Rough figures, taken from calculations and perturbed at random

crystal & symmetry & case & functional & remark & result \\
\hline
h-BN & P63/mmc & V_B defect directly beside interstitial H & approximate HSE06 & v_B(-3) may not be converged; v_B can rearrange into a lower defect & binding energy with the Fermi level at the conduction band's bottom 2.12 eV \\
α-quartz SiO2 & - & tin at a silicon site paired with a V_Si vacancy & approximate HSE06 & Sn_Si–v_Si(-2) can rearrange into a lower defect; Sn_Si–v_Si(-2) may not be converged; Sn_Si–v_Si can rearrange into a lower defect; the host may rearrange around v_Si(-2) & complex binding energy, Sn_Si(0) + v_Si(-2) → Sn_Si–v_Si(-2) 2.33 eV \\
wurtzite GaN & - & F on N's site next to a vacancy of Ga & approximate HSE06 & - & defect-pair binding energy for F_N(+2) + v_Ga(-1) → F_N–v_Ga(+1) 2.89 eV \\
HfO2 & Pca21 & 1NN complex of a vacancy left by a missing Hf atom with an extra H atom between lattice sites & approximate HSE06 & the host may rearrange around v_Hf–H_i(0) & E(0/-1) − E_VBM 1.5 eV \\
sapphire (Al2O3) & - & complex of F at an O site and substitutional Ti on the Al sublattice & approximate HSE06 & - & ε(+1/0) referenced to the valence band edge 5.61 eV \\
monoclinic ZrO2 & - & substitutional Cl on the O site immediately neighbouring a single C atom replacing O & approximate HSE06 & the host may rearrange around C_O–Cl_O(+7); C_O–Cl_O(+7) may not be converged; a level of C_O–Cl_O may be missing & transition level above valence band (+7/+4) 2.61 eV \\
TiSi2 & Fddd & Zr_Ti–V_Ti pair, C54 & approximate r2SCAN & - & migration barrier (in all three dimensions) 4.14 eV \\
rock-salt MgO & - & vacancy left by a missing O atom and N occupying one O site side by side & approximate HSE06 & - & +1/0 ionization level above the VBM 3.39 eV \\